Approximate values from a learned model:

Calculations on In/Si site exchange in CrIn<sub>3</sub>Si<sub>2</sub> (Pbcn, No. 60) (charge: 0) with ML-DFT (r2SCAN) yield a ΔE for site exchange of a nearby atom pair of 0.49 eV.